ML-DFT-r2SCAN predicts that tetragonal SrPt₂Zn₉ (space group I4₁/amd) has a plasma frequency ωp of 3.67 eV. ML-DFT-r2SCAN predicts that hexagonal La₂Zn₆Ge₃ (space group P6̄2m) has a plasma frequency ωp of 1.51 eV. ML-r²SCAN+rVV10 predicts that orthorhombic KNiU₂S₄ (space group Cmcm) has a plasma frequency ωp of 1.03 eV. ML-DFT-r2SCAN predicts that orthorhombic Y₂PdPtAl₄ (space group Amm2) has a plasma frequency ωp of 3.84 eV. ML-DFT-r2SCAN gives tetragonal FeNi₂Zn (space group P4/mmm) a plasma frequency ωp of 6.00 eV. ML-DFT-r2SCAN predicts that Ti5KSb2 (space group I4/mcm) has a plasma frequency ωp of 1.85 eV. ML-r²SCAN+rVV10 gives TaMnP2Ru2Se5 (space group P2/m) a plasma frequency ωp of 1.79 eV. ML-DFT-r2SCAN gives monoclinic SiZnGa (space group P2₁/m) a plasma frequency ωp of 5.96 eV. ML-DFT-r2SCAN predicts that tetragonal Hf₂TaPd (space group P4/mmm) has a plasma frequency ωp of 4.87 eV. ML-DFT-r2SCAN predicts that trigonal ZrNbGeC (space group P3̄m1) has a plasma frequency ωp of 4.36 eV. ML-DFT-r2SCAN predicts that monoclinic TlCr₂Bi₃S₄O₆ (space group C2/m) has a plasma frequency ωp of 1.26 eV. ML-DFT-r2SCAN gives LaZr5 (space group P-6m2) a plasma frequency ωp of 3.11 eV. ML-DFT-r2SCAN gives Ga3VCo2 (space group Cmcm) a plasma frequency ωp of 2.44 eV. ML-r²SCAN, from the Fermi surface predicts that tetragonal ScTi₂Al₅ (space group I4/mmm) has an average Drude plasma frequency of 3.61 eV. ML-DFT-r2SCAN predicts that tetragonal TiAg₄ (space group I4/m) has a plasma frequency ωp of 2.85 eV. ML-DFT-r2SCAN predicts that tetragonal Y₁₆Co₂SiGe₁₂ (space group P4/mmm) has a plasma frequency ωp of 1.72 eV. ML-DFT-r2SCAN gives SmCoGe2 (space group Cmc21) a plasma frequency ωp of 3.26 eV. ML-r²SCAN+rVV10 gives cubic LiPtPb (space group F4̄3m) a plasma frequency ωp of 6.79 eV. ML-DFT-r2SCAN predicts that SrMgCuGe2 (space group I-4m2) has a plasma frequency ωp of 4.32 eV. ML-DFT-r2SCAN gives orthorhombic Sc₁₆Bi₃Se₆S₂ (space group Cmcm) a plasma frequency ωp of 1.82 eV. ML-DFT-r2SCAN gives Dy8Ga3Ag6Te3Se20 (space group Amm2) a plasma frequency ωp of 2.05 eV. ML-DFT-r2SCAN predicts that orthorhombic Y₂Ni₅Cu₅ (space group Pmmm) has a plasma frequency ωp of 3.96 eV. ML-DFT-r2SCAN gives orthorhombic AlGa₄ (space group Fmmm) a plasma frequency ωp of 9.91 eV. ML-DFT-r2SCAN predicts that tetragonal TaVCr₉N₇ (space group P4/nmm) has a plasma frequency ωp of 2.41 eV. ML-DFT-r2SCAN predicts that rhombohedral BaCuZn₂ (space group R3m) has a plasma frequency ωp of 5.01 eV. ML-DFT-r2SCAN predicts that rhombohedral CsPd₄As₂ (space group R3̄m) has a plasma frequency ωp of 4.10 eV. ML-DFT-r2SCAN gives AgAuCd2 (space group R3m) a plasma frequency ωp of 8.31 eV. ML-DFT-r2SCAN predicts that Zr2Ti2MnCu2Mo (space group F-43m) has a plasma frequency ωp of 3.15 eV. ML-DFT-r2SCAN predicts that cubic Hf₅Ti₅Co₅Ru₂Rh₃ (space group F4̄3m) has a plasma frequency ωp of 2.81 eV. ML-DFT-r2SCAN gives tetragonal NiCo₂Si₂ (space group I4/mmm) a plasma frequency ωp of 4.68 eV. ML-DFT-r2SCAN gives rhombohedral Ca₅Sb₃O₁₂ (space group R3) a plasma frequency ωp of 1.28 eV. ML-DFT-r2SCAN gives tetragonal CrPt (space group P4/mmm) a plasma frequency ωp of 4.84 eV.